{"formula": "TaO2(110) contact to Sc2Te3(001)", "xc": "ML-r2SCAN+rVV10 with HSE06 band edges", "remark": "this method failed a lab check", "n-SBH [eV]": 0.25}
{"formula": "amorphous Y0.6Mg0.4O1.3 on a GaN substrate", "xc": "ML-r2SCAN with hybrid band edges", "remark": "a learned potential made the glass; this method failed a lab check", "CBO (Y0.6Mg0.4O1.3 relative to GaN) [eV]": 1.26}
{"formula": "LiNiAl2", "sg": "No. 225", "case": "(111)-oriented surface", "xc": "an ML model of the study of adsorption in HSE06+D4 (starting from r2SCAN's structures)", "S adsorption energy (HSE06+D4) [eV]": -2.37}
{"formula": "WC(10-10)/Cs2S(001)", "xc": "ML-r2SCAN+rVV10", "remark": "this method failed a lab check", "work of separation [J/m^2]": 0.69}